ML-HSE06 gives SnSrBa$_{2}$Se$_{4}$(0 0 1) surface in P2/m (from the bulk band edges) an ionisation energy of 3.31 eV.
ML-r2SCAN+rVV10 predicts that AuInLiSi$_{4}$As$_{2}$(0001) surface in P3m1 has a specific surface energy of 0.47 J/m².
ML-r2SCAN+rVV10 gives the Ti-ended Ti$_{3}$AlC$_{2}$(0001) (312 MAX structure)–Co(0001) interface (remark: this method failed a lab check) a reversible work per unit area to separate the interface into two free surfaces of 4.92 J/m².
ML-r2SCAN predicts that PdZn on In2AsP(001) has an interfacial energy of 0.85 J/m².
ML-r2SCAN gives MoCrCaO4 in Pmmn (remark: without LO-TO splitting) a top zone-centre optical mode of 678 cm^-1.
ML-r2SCAN+rVV10 gives amorphous Al54Si46 oxynitride with 50% N (remark: a learned potential made the glass) a formation energy E$_{f}$ of -2.09 eV per atom.
ML-r2SCAN predicts that NaRbCsSb in P$\bar{3}$m1 has a conduction-band effective mass of 0.177 m_e.
ML-r2SCAN+rVV10 with HSE06 band edges gives NaF(100)/CaBr$_{2}$(100) a valence band offset (film relative to the substrate) of -0.14 eV.
ML-r2SCAN+U gives Pb2Co4PuNa12O18 in C2/m (remark: without LO-TO splitting) a top zone-centre optical mode of 584 cm^-1.
ML-r2SCAN+rVV10 predicts that the cubic TaN(100)/PrH$_{2}$(110) interface (remark: this method failed a lab check) has a work per unit area to separate the interface into two free surfaces of 1.57 J/m².
ML-RPBE predicts that the (001) surface of ScMg3Cu4 in P4/mmm has a CO adsorption energy (RPBE) of -0.99 eV.
ML-r2SCAN gives Au$_{3}$Y$_{2}$Sn in Cmmm an intraband plasma frequency of 4.40 eV.
ML-r2SCAN+rVV10 predicts that Ca3PbSe4 in I4/mmm has an elastic shear modulus of 33.6 GPa.
ML-r2SCAN+rVV10 with HSE06 band edges gives an YPt$_{2}$(100) contact to Y$_{2}$Ge$_{2}$O$_{7}$(001) (remark: this method failed a lab check) an E$_{c}$ − E$_{F}$ at the interface of 0.93 eV.
ML-HSE06 predicts that ZnCa$_{2}$P$_{2}$ in Ibam has an estimated E$_{g}$ of 1.46 eV.
ML-r2SCAN+rVV10 with HSE06 band edges gives Pnma Ni2Si(001) on P42/mnm Bi2MgO6(100) (remark: this method failed a lab check) an E$_{c}$ − E$_{F}$ at the interface of -1.00 eV.